Estimated by a model fitted to DFT

ML-predicted HSE06 predicts that Si on Zn's site next to a vacancy of Te in ZnTe in F-43m (remark: shallow levels aren't counted) has a ε(0/-1) above the valence band maximum of 2.11 eV.

ML-predicted r2SCAN gives Hf_i^0 in α-quartz SiO2 a diffusion barrier of 1.46 eV.

ML-estimated HSE06 predicts that the nearest-neighbour pair of one Si atom in place of a host Al atom and interstitial Ni in wurtzite AlN has a fixed-charge binding energy for Si_Al(+1) + Ni_i(+2) → Si_Al–Ni_i(+3) of -1.37 eV.

ML-HSE06 gives Re at a Ce site beside a Fe atom occupying a Ce site in ceria (CeO2) in Fm-3m a binding energy associated with Fe_Ce(-2) + Re_Ce(+1) → Fe_Ce–Re_Ce(-1) of 0.77 eV.

estimated HSE06 predicts that Ba on the Ti site next to S substituting for O in anatase (TiO2) (remark: shallow levels aren't counted) has a location of ε(0/-2) above the valence band edge of 2.59 eV.

ML-predicted HSE06 gives an interstitial Mn atom with Te on the Si sublattice as its nearest neighbour in silicon an energy lowering upon pairing, Te_Si(0) + Mn_i(0) → Te_Si–Mn_i(0) of 0.8 eV.

ML-predicted HSE06 predicts that a complex of rhenium substituting for zirconium and tantalum substituting for hafnium in HfZrO4 in Pc (an ordered alloy) (remark: shallow levels aren't counted) has a transition level above valence band (-4/-5) of 5.49 eV.

ML-predicted HSE06 predicts that the 1NN complex of the Sn-on-La substitution with a single La vacancy in hexagonal La2O3 (remark: shallow levels aren't counted) has an energy of the -4/-6 transition above the valence band top of 5.24 eV.

ML-predicted HSE06 predicts that substitutional S on the C site adjacent to S at a site normally held by Si in 4H-SiC (remark: shallow levels aren't counted) has a depth of the +4/+2 level below the CBM of 2.79 eV.

ML-r2SCAN predicts that interstitial Ge diffusion in CaF2 in Fm-3m (fluorite-type, charge +2) has a long-range migration barrier of 1.79 eV.

ML-HSE06 predicts that Br on O's site next to interstitial H in m-HfO2 has a binding energy associated with Br_O(+1) + H_i(-1) → Br_O–H_i(0) of 0.58 eV.

surrogate r2SCAN predicts that the In interstitial in charge state +1 in Ga2O3 (β-phase) has a migration barrier of 0.88 eV.

estimated HSE06 gives a complex of C in place of one O atom and a C atom occupying an O site in bixbyite Sc2O3 a binding energy (positive if they attract) (C_O(-1) + C_O(-1) → C_O–C_O(-2)) of 2.06 eV.

ML-predicted HSE06 gives C at an O site paired with a F atom at an interstitial site in α-Al2O3 a binding energy, neutral complex from neutral partners of 3.21 eV.

surrogate HSE06 gives the Cu_Ga-Mg_Ga complex in zinc-blende GaAs in F-43m (remark: shallow levels aren't counted) a thermodynamic charge transition level (0/-1) from the valence band of 0.09 eV.

ML-predicted r2SCAN gives the +3 state of B atom at an interstitial site in Si3N4 in P63/m (β-phase) a diffusion barrier of 0.6 eV.